ML-r2SCAN+rVV10 gives TaN-terminated ε-TaN-structured TaN (0001) with a CuPd (110) overlayer (remark: this method failed a lab check) a work of separation of 2.38 J/m².
ML-r2SCAN+rVV10 predicts that AlN (11−20) with an Ag (111) overlayer (remark: this method failed a lab check) has a work of separation of 1.19 J/m².
ML-r2SCAN+rVV10 predicts that Ta-terminated tungsten carbide-structured TaN (10−12) with an Al3Sc (111) overlayer (remark: this method failed a lab check) has a work of separation of 3.24 J/m².
ML-r2SCAN+rVV10 gives CuPd(110) on NiSi(210) (MnP structure) (remark: this method failed a lab check) a work of separation of 3.48 J/m².
ML-r2SCAN+rVV10 gives Ca(111) on WSi2(101) (molybdenum disilicide structure) (remark: this method failed a lab check) a work of separation of 2.51 J/m².
ML-r2SCAN+rVV10 gives NbC (001) with a W (110) overlayer (remark: this method failed a lab check) a work of separation of 3.98 J/m².
ML-r2SCAN+rVV10 gives Rh(001) on Hf-ended HfB2(0001) (aluminium diboride structure) (remark: this method failed a lab check) a work of separation of 6.29 J/m².
ML-r2SCAN+rVV10 gives LaInO3 (100) with a Sn (100) overlayer (remark: this method failed a lab check) a work of separation of 0.98 J/m².